Estimates from a network trained on simulations for real and hypothetical materials:

Calculations on the (011) surface of BrOF3 in P212121 (from the bulk band edges) with ML-r²SCAN+rVV10 yield an ionization energy of 8.8 eV.